Surrogate-model predictions

1. polar orthorhombic HfO2, niobium in place of one hafnium atom next to zirconium at a hafnium site: surrogate HSE06 (remark: shallow levels aren't counted) location of ε(0/-1) above the valence band edge 4.51 eV
2. β-Ga2O3 [C2/m], Ge substituting for Ga and the Sr_Ga substitutional defect side by side: ML-estimated HSE06 binding energy associated with Ge_Ga(+1) + Sr_Ga(-1) → Ge_Ga–Sr_Ga(0) 0.48 eV
3. α-quartz SiO2, one H atom in an interstitial position in the first coordination shell of P substituting for Si: surrogate HSE06 neutral complex dissociation energy 4.17 eV
4. ZB GaAs, Se_As substitution next to an iron atom at an interstitial site: estimated HSE06 binding energy for E_F pinned at the valence band's top -0.37 eV
5. wurtzite AlN, substitutional Se on the N sublattice beside substitutional O on the N sublattice: surrogate HSE06 (remark: shallow levels aren't counted) position of the +2/0 level above the VBM 4.29 eV
6. monoclinic ZrO2 [P21/c], complex of calcium replacing a zirconium atom and a S_O substitution: estimated HSE06 (remark: shallow levels aren't counted) energy of the +4/+2 transition below the conduction band bottom 3.77 eV
7. θ-Al2O3, N in place of one O atom next to P substituting for Al: estimated HSE06 complex binding energy, N_O(-1) + P_Al(-2) → N_O–P_Al(-3) -0.53 eV
8. 4H-SiC [P63mc], interstitial Co and the H_i defect on neighbouring sites: ML-predicted HSE06 (remark: shallow levels aren't counted) +1/0 thermodynamic level (from VBM) 1.34 eV